Task: estimate the ML-HSE06 result for a missing oxygen atom (VO) in C12H11NO3 (P-1) (remark: further charges may be stable).
Answer: transition level above valence band (+1/0) 0.4 eV

Task: estimate the ML-r²SCAN+U and HSE06 result for MgMnCr2Co2O8 (P-1).
Answer: static permittivity 10